A fitted model's guesses for materials that may not exist (not calculations):

SrEu3FeRu3 (P2/c), Ru and Eu on each other's sites, charge: 0
functional: ML-r2SCAN meta-GGA
total energy change on exchanging the positions of two nearby atoms: 2.63 eV

Ca2ZrUFeO8 (Pm)
functional: ML-r2SCAN meta-GGA
static relative permittivity: 25.2

MgZrAlB₆ (Pbam, no. 55)
functional: ML-r2SCAN meta-GGA
predicted energy gap: 0.00 eV

Y2O3 (Pnma), F on O's site
functional: ML-r2SCAN with HSE06 band edges
remark: further charges may be stable
trap level E_t − E_v (0/1-): 4.56 eV

RaGa₂Se₄ (Pnma, no. 62)
functional: ML-r2SCAN+rVV10
G: 17.4 GPa

Ti₃O (0001) (P3̄1c) on a TlInSe₂ (110) (I4/mcm) substrate
functional: ML-r2SCAN+rVV10
remark: this method failed a lab check
work per unit area to separate the interface into two free surfaces: 2.07 J/m²

Nb₃Au₂/AlN (0001) Schottky junction
functional: ML-r2SCAN with HSE06 band edges
remark: this method failed a lab check
n-SBH: 2.51 eV

Sn (100) on a LiCl (001) (rock salt structure) substrate
functional: ML-r2SCAN+rVV10 with HSE06 band edges
n-SBH: 4.02 eV

Si₃₁.₂Ti₄.₇O₄₈.₇N₁₅.₄ glass
functional: ML-r2SCAN meta-GGA
remark: a learned potential made the glass
ΔE_form: -2.40 eV/atom

Al (111) on a TiN (110) (rock salt structure) substrate
functional: ML-r2SCAN+rVV10
remark: this method failed a lab check
reversible work per unit area to separate the interface into two free surfaces: 2.69 J/m²

LaPrGd₂Cu₂TiO₁₀ (P2₁, no. 4)
functional: ML-r2SCAN+U
G: 70 GPa

GaCrWO₆ (Pna2₁, no. 33), at 300 K
functional: ML-r2SCAN+U
phonon thermal conductivity of the isotopically pure crystal: 9.3 W/mK

Hf₂₂N₂₃ (P3̄m1, no. 164)
functional: ML-DFT (PBEsol)
room-temperature resistivity: 27.9 μΩ-cm

La₄Ce₄Te₃IrSe₄ (I4mm, no. 107)
functional: ML-r2SCAN+rVV10
ħω_p: 1.96 eV

Ca₁₄.₁Si₁₃.₃Al₁₂.₉O₅₉.₈ glass
functional: ML-r2SCAN meta-GGA
remark: a learned potential made the glass
ε_s: 8.3

NaGaSb₄ (Pnma, no. 62)
functional: ML-HSEsol
remark: without LO-TO splitting
highest-frequency Γ mode without LO–TO splitting: 224 1/cm

MnGeSe6 (C2/m)
functional: ML-r2SCAN+rVV10
incompressibility: 29.3 GPa

SiS2 (I-42d), P on Si's site
functional: an ML model of the study of a defect (r2SCAN, against HSE06's band edges)
remark: further charges may be stable
ΔE_f of the defect at midgap under optimal growth conditions for its formation: 0.72 eV

Nb₆Ag₃SnTe₆ (P4̄3m, no. 215)
functional: ML-r2SCAN+rVV10
ħω_p: 1.56 eV

CoOsGa₃ (I4mm, no. 107)
functional: ML-r2SCAN meta-GGA
heat of formation: -0.08 eV/atom

amorphous Sb31Ge10Se22Si37
functional: ML-r2SCAN+D3
remark: a learned potential made the glass
ΔE_form: -0.03 eV/atom

La₂₉.₄Ti₆.₆Al₂.₇O₆₁.₃ glass
functional: ML-r2SCAN+rVV10
remark: a learned potential made the glass
per-atom formation energy: -3.65 eV/atom

β-In₀.₅Al₁.₅O₃/β-Ga₁.₂₅Al₀.₇₅O₃ interface, strained to β-In₀.₂₅Ga₁.₇₅O₃ (001)
functional: an ML model of a dielectric-dependent hybrid+SOC
remark: this method failed a lab check
band offset VBM(β-Al₁.₅In₀.₅O₃) − VBM(β-Al₀.₇₅Ga₁.₂₅O₃): -0.26 eV

Tm₃S₄ (C2/m, no. 12), neutral sulfur vacancy (VS), S-rich
functional: ML-r2SCAN+rVV10
defect formation enthalpy ΔH_f: 5.07 eV

Zn₃₉.₈In₅.₈Mg₂.₉O₅₁.₅ glass
functional: ML-r2SCAN+rVV10
remark: a learned potential made the glass
modulus of elasticity in tension: 94 GPa

CaIn₄Bi₄Pb₃ (R3m, no. 160)
functional: ML-r2SCAN+rVV10
predicted energy gap: 0.00 eV

SbTlS3 (Pnma)
functional: ML-r2SCAN meta-GGA
ε_∞ (r2SCAN): 9.3

zinc (Fm3̄m, no. 225), dilute Pt impurity
functional: ML-r2SCAN meta-GGA
heat of solution with respect to the pure elemental solute: -1.16 eV

AgGaS₂ (110) (I4̄2d) covered by Ti₃Se₄ (101̄0) (P6₃/m), coincidence cell 4
functional: ML-r2SCAN+rVV10 with HSE06 band edges
remark: this method failed a lab check
n-SBH: 0.54 eV

lanthanum lutetium oxide (R3̄, no. 148)
functional: ML-r2SCAN+rVV10
heat of formation: -3.76 eV/atom

ZrNi₂Si₂/Si (111) Schottky junction, with Ti segregation
functional: ML-r2SCAN with HSE06 band edges
remark: this method failed a lab check
n-SBH: 0.43 eV

La₃Ni₂Sn₄ (C2/m, no. 12)
functional: ML-r2SCAN meta-GGA
incompressibility: 71 GPa